Estimates from a network trained on simulations for known or invented materials (not first-principles results)

Task: estimate the ML-r²SCAN result for HfIrIn2 intermetallic [Cmcm, orthorhombic].
Answer: ΔHf -0.5 eV/atom